Formula & Symmetry & Theory & Result \\
\hline
tetragonal lead metastannate & P4mm & ML-hybrid DFT (HSE06) & clamped-ion dielectric permittivity ε(∞) 4.8 \\
orthorhombic KHfON & Pca2$_1$ & ML-hybrid DFT (HSE06) & clamped-ion dielectric permittivity ε(∞) 3.6 \\
CsMgAs & F-43m & ML-DFT (r2SCAN) & clamped-ion dielectric permittivity ε(∞) 6.9 \\
monoclinic AlB$_2$S$_3$ & Cc & ML-DFT (r2SCAN) & high-frequency dielectric constant ε$_∞$ (r2SCAN) 6.1 \\